{"compound": "amorphous Zr57Y43 at 2.428 g/cm³", "method": "ML-r²SCAN+rVV10", "remark": "a learned potential made the glass", "E-modulus [GPa]": 57}
{"compound": "a-La0.43Ta0.34Sc0.23Ox", "method": "ML-r²SCAN+rVV10", "remark": "a learned potential made the glass", "E-modulus [GPa]": 95}
{"compound": "a-Si0.46B0.36Ti0.18Ox", "method": "ML-r²SCAN+rVV10", "remark": "a learned potential made the glass", "E-modulus [GPa]": 48.0}
{"compound": "a-Ti–B (15 at.% Ti and 85 at.% B)", "method": "ML-r²SCAN", "remark": "a learned potential made the glass; the modulus is about 15% above a fully relaxed glass's", "E-modulus [GPa]": 260}